Estimated by a model fitted to DFT

Crystal & Symmetry & System & Functional & Migration barrier [eV] \\
\hline
GaAs & F-43m & Nb migration by the interstitial mechanism, zinc-blende, charge +2 & ML-estimated r2SCAN & 1.85 \\
4H-CSi & P6$_{3}$mc, #186 & vacancy-assisted diffusion of substitutional Y on Si sites, 3+ charge state & ML-predicted r2SCAN & 4.76 \\
bixbyite In$_{2}$O$_{3}$ & Ia-3, #206 & migration of the Ti interstitial, 2+ charge state & ML-estimated r2SCAN & 1.66 \\
Cu2O & Pn-3m & vanadium migration by the interstitial mechanism, cuprite, charge +4 & ML-r2SCAN & 0.82 \\
tetragonal O$_{2}$Zr & P4$_{2}$/nmc, #137 & migration of the Mg interstitial, 2+ charge state & surrogate r2SCAN & 2.05 \\
La2O3 & P-3m1 & Ta migration by the vacancy mechanism, hexagonal, on La's site, paired with a vacancy of La, charge -1 & surrogate HSE06 & 1.87 \\
InP & - & migration of the Zr interstitial, 2+ charge state & surrogate r2SCAN & 1.5 \\
Si & - & vacancy-assisted diffusion of substitutional In on Si sites, 2- charge state & ML-predicted HSE06 & 2.04 \\
GaP & - & migration of the O interstitial, 2- charge state & surrogate HSE06 & 1.76 \\
CaF2 & Fm-3m & Mo migration by the interstitial mechanism, fluorite-type, charge +3 & ML-predicted r2SCAN & 2.58 \\
HfO2 & P21/c & Si migration by the interstitial mechanism, monoclinic, charge +2 & surrogate r2SCAN & 2.74 \\
wurtzite BeO & P6$_{3}$mc, #186 & vacancy-assisted diffusion of substitutional Ga on O sites, 1+ charge state & ML-estimated HSE06 & 4.19 \\